Estimated by a model fitted to DFT

Ba on Hf's site next to interstitial O in monoclinic HfO2 (P21/c) was studied in ML-predicted HSE06, where its E_b (isolated defects minus complex) for Ba_Hf⁰ + O_i⁺ → (Ba_Hf-O_i)⁺ equals 1.53 eV.
Interstitial vanadium complexed with a Zn atom occupying a Ga lattice site in wurtzite gallium nitride was studied in ML-estimated HSE06, where its E_b (isolated defects minus complex) for neutral defects equals 3.57 eV.
An Y atom occupying an In lattice site complexed with a Ti atom occupying an In lattice site (Y_In–Ti_In) in CuAu-I ordered InGaAs2 (P-4m2) (an ordered alloy) was studied in estimated HSE06, where its E_b (isolated defects minus complex) for Ti_In⁺ + Y_In⁰ → (Ti_In-Y_In)⁺ equals 0.02 eV.
A Mn atom occupying an Al lattice site complexed with a Mg atom occupying an Al lattice site (Mn_Al–Mg_Al) in 2H-aluminum nitride was studied in ML-estimated HSE06, where its E_b (isolated defects minus complex) for Mg_Al⁻ + Mn_Al⁺ → (Mg_Al-Mn_Al)⁰ equals 0.68 eV.